A fitted model's guesses for possibly hypothetical materials:

According to ML-r2SCAN+rVV10 with HSE06 band edges, R-3m CaCN2(01-12) on P43212 Cu2S(100) has a valence-band edge of CaCN2 above that of Cu2S of -0.99 eV.
At the ML-r2SCAN+rVV10 with HSE06 band edges level, I4/mcm TlInTe2(100) on P63/mmc K3P(10-10) shows a valence-band edge of TlInTe2 above that of K3P of -0.75 eV.
According to ML-r2SCAN+rVV10 with HSE06 band edges, the Bi2Te2Se (0001) [R-3m]/Sr3V2O8 (0001) [R-3m] heterointerface has a valence-band edge of Bi2Te2Se above that of Sr3V2O8 of 0.63 eV.
According to ML-r2SCAN+rVV10 with HSE06 band edges, the SrZrO3 (001) [Pnma]/Ta3N5 (001) [Cmcm] heterointerface has a valence-band edge of SrZrO3 above that of Ta3N5 of -1.89 eV.
According to ML-r2SCAN+rVV10 with HSE06 band edges, the PbTiO3 (100) [P4mm]/VFeSb (110) [F-43m] heterointerface has a valence-band edge of PbTiO3 above that of VFeSb of -1.80 eV.
At the ML-r2SCAN+rVV10 with HSE06 band edges level, the Al4C3 (0001) [R-3m]/SrMg2Bi2 (0001) [P-3m1] heterointerface shows a valence-band edge of Al4C3 above that of SrMg2Bi2 of -1.60 eV.
According to ML-r2SCAN+rVV10 with HSE06 band edges, R-3m Ba3Nb2O8(0001) on P4/nmm CaHCl(001) has a valence-band edge of Ba3Nb2O8 above that of CaHCl of 1.83 eV.
According to ML-r2SCAN+rVV10 with HSE06 band edges, the AcCl3 (11-20) [P6_3/m]/SiSe2 (110) [Ibam] heterointerface has a valence-band edge of AcCl3 above that of SiSe2 of -2.22 eV.
According to ML-r2SCAN+rVV10 with HSE06 band edges, the MgSe (100) [Fm-3m]/BAs (110) [F-43m] heterointerface has a valence-band edge of MgSe above that of BAs of -1.42 eV.
According to ML-r2SCAN+rVV10 with HSE06 band edges, the CuBSe2 (101) [I-42d]/SrTe (100) [Fm-3m] heterointerface has a valence-band edge of CuBSe2 above that of SrTe of 0.40 eV.
At the ML-r2SCAN+rVV10 with HSE06 band edges level, the NaCl (100) [Fm-3m]/HoNiSb (100) [F-43m] heterointerface (remark: 4f levels left out) shows a valence-band edge of NaCl above that of HoNiSb of -5.53 eV.
At the ML-r2SCAN+rVV10 with HSE06 band edges level, the SnS2 (0001) [P-3m1]/SiO2 (101) [P4_12_12] heterointerface shows a valence-band edge of SnS2 above that of SiO2 of 2.36 eV.
At the ML-r2SCAN+rVV10 with HSE06 band edges level, the HfSe2 (0001) [P-3m1]/CdZnTe2 (100) [P-4m2] [zincblende (110)] heterointerface, fit 2 shows a valence-band edge of HfSe2 above that of CdZnTe2 of -0.49 eV.
According to ML-r2SCAN+rVV10 with HSE06 band edges, the AgScO2 (01-12) [R-3m]/MoTe2 (0001) [P6_3/mmc] heterointerface, fit 2 has a valence-band edge of AgScO2 above that of MoTe2 of -0.87 eV.
According to ML-r2SCAN+rVV10 with HSE06 band edges, the LaAlO3 (110) [Pm-3m]/PtO2 (100) [Pnnm] heterointerface, fit 2 has a valence-band edge of LaAlO3 above that of PtO2 of -0.99 eV.
At the ML-r2SCAN+rVV10 with HSE06 band edges level, the BaCu4S3 (010) [Cmcm]/Ag2BaS2 (0001) [P-3m1] heterointerface shows a valence-band edge of BaCu4S3 above that of Ag2BaS2 of 0.91 eV.
According to ML-r2SCAN+rVV10 with HSE06 band edges, the CdF2 (110) [Fm-3m]/TeO2 (101) [P4_12_12] heterointerface has a valence-band edge of CdF2 above that of TeO2 of -1.99 eV.
At the ML-r2SCAN+rVV10 with HSE06 band edges level, the SrN6 (113) [Fddd]/Al5C3N (0001) [P6_3/mmc] heterointerface shows a valence-band edge of SrN6 above that of Al5C3N of -2.26 eV.
According to ML-r2SCAN+rVV10 with HSE06 band edges, the SiO2 (100) [P4_12_12]/SrH2 (001) [Pnma] heterointerface, fit 2 has a valence-band edge of SiO2 above that of SrH2 of -2.30 eV.
At the ML-r2SCAN+rVV10 with HSE06 band edges level, the RbI (100) [Fm-3m]/AlP (110) [F-43m] heterointerface shows a valence-band edge of RbI above that of AlP of -0.81 eV.
At the ML-r2SCAN+rVV10 with HSE06 band edges level, the LiI (100) [Fm-3m]/ZnSe (110) [F-43m] heterointerface shows a valence-band edge of LiI above that of ZnSe of -0.43 eV.
At the ML-r2SCAN+rVV10 with HSE06 band edges level, Fm-3m LiCl(100) on Pnma LaScO3(001) shows a valence-band edge of LiCl above that of LaScO3 of -1.09 eV.
According to ML-r2SCAN+rVV10 with HSE06 band edges, R-3m RbDyO2(10-14) on Fd-3m Si(110) (remark: 4f levels left out) has a valence-band edge of RbDyO2 above that of Si of -2.66 eV.
At the ML-r2SCAN+rVV10 with HSE06 band edges level, the CaTiO3 (100) [Pnma]/KAs (001) [P2_12_12_1] heterointerface shows a valence-band edge of CaTiO3 above that of KAs of -3.58 eV.